Estimates for ideal, clean interfaces

Within ML-predicted r2SCAN+rVV10, Pnma PtSi(100) on P63/mmc Cd(0001) is found to have a work of separation of 1.79 J/m². Within ML-predicted r2SCAN+rVV10, P63/mmc WSe2(0001) on Pnma MgB4(100) is found to have a work of separation of 0.45 J/m².